Surrogate-model predictions for known or invented materials (not first-principles results):

* ZrSe$_{3}$ monolayer supported on Ag(111): ML-r2SCAN+rVV10 with HSE06 band edges (remark: this method failed a lab check) electron barrier 0.32 eV
* tetragonal Tl$_{2}$BaO$_{4}$ (space group I4/m): ML-r2SCAN+U mean linear thermal expansion at 300 K 10.8 ppm/K
* Ti8Ag3Te12AuS4 (space group C2/m), (101) surface: ML-r2SCAN surface energy 0.22 J/m2
* orthorhombic Ra$_{2}$Ge$_{5}$N$_{8}$ (space group Pmn2$_{1}$): ML-HSE06 electronic permittivity 5.00
* amorphous Si$_{12}$As$_{20}$Te$_{14}$Se$_{45}$S$_{9}$: ML-r2SCAN+D3 (remark: a learned potential made the glass) formation energy -0.15 eV/atom
* orthorhombic Dy$_{2}$GaSi (space group Amm2), (010) surface plane: ML-r2SCAN surface energy 1.10 J/m2
* tetragonal ZnTaF$_{6}$ (space group I4/m): ML-r2SCAN mean electron effective mass 13.1 m_e
* TaV4Al3 (space group Im-3m), (310) surface: ML-r2SCAN surface energy 2.28 J/m2
* β-Ga$_{2}$O$_{3}$/β-Al$_{1.5}$In$_{0.5}$O$_{3}$ heterostructure grown on β-In$_{0.25}$Ga$_{1.75}$O$_{3}$(010): an ML model of a dielectric-dependent hybrid + SOC (remark: this method failed a lab check) hole barrier from the first layer into the second 0.26 eV
* YSb on GaN(10-10): ML-r2SCAN interface energy 0.85 J/m²
* CsRbAg4Se4 (space group Cm): ML-r2SCAN shear modulus 10.0 GPa
* orthorhombic Y$_{7}$ScP$_{2}$C$_{2}$Se$_{4}$ (space group Cmme): ML-r2SCAN bulk modulus 93 GPa
* SnSe$_{2}$ monolayer supported on Ag(100): ML-r2SCAN+rVV10 with HSE06 band edges (remark: this method failed a lab check) electron barrier 0.01 eV
* monoclinic barium divanadate (space group C2/m): ML-r2SCAN+rVV10 estimated band gap 3.70 eV
* orthorhombic CuRuF$_{5}$ (space group Imm2): ML-r2SCAN plasma frequency 1.32 eV
* tetragonal Na$_{2}$AgAsS$_{4}$ (space group I$\bar{4}$): ML-r2SCAN+rVV10 hole mass 1.40 m_e
* Cu(001)/MnP-structured NiGe(011): ML-r2SCAN+rVV10 (remark: this method failed a lab check) work of separation 2.58 J/m²
* BiB3O6 (space group P21/c): ML-HSE06 with spin-orbit coupling estimated band gap 4.72 eV
* monoclinic BaCa$_{3}$Si$_{3}$SnAs$_{8}$ (space group P2$_{1}$/m): ML-r2SCAN mean linear thermal expansion at 300 K 13.0 ppm/K
* orthorhombic K$_{10}$BiAsS$_{8}$Cl$_{4}$ (space group Imm2): ML-DD-r2SCANH with spin-orbit coupling estimated band gap 3.88 eV
* orthorhombic Be$_{4}$Cr$_{9}$Mo$_{3}$Se$_{16}$ (space group Fdd2): ML-r2SCAN, quasi-harmonic to first order mean linear thermal expansion at 300 K by r2SCAN 9.6 10⁻⁶/K
* K$_{0.5}$Na$_{0.5}$TaO$_{3}$/BiInO$_{3}$ heterostructure grown on PbTiO$_{3}$(001): an ML model of a dielectric-dependent hybrid + SOC (remark: this method failed a lab check) electron barrier from the first layer into the second 0.60 eV
* BaFeF5 (space group C2/c): ML-r2SCAN+U (remark: without LO-TO splitting) highest zone-center phonon frequency 568 cm-1
* triclinic C$_{13}$H$_{16}$N$_{4}$O$_{2}$ (space group P$\bar{1}$): ML-r2SCAN bulk modulus 12.3 GPa